Estimated by a model fitted to DFT

β-Ga2O3 in C2/m, Lu on Ga's site next to interstitial Cu by ML-estimated HSE06 (remark: shallow levels aren't counted) => double donor level (+1/+2) above E_v 1.84 eV
ferroelectric orthorhombic hafnium oxide, arsenic substitutional on hafnium complexed with a scandium substitutional on hafnium (AsHf–ScHf) by ML-predicted HSE06 (remark: shallow levels aren't counted) => donor level (0/+1) above E_v 0.68 eV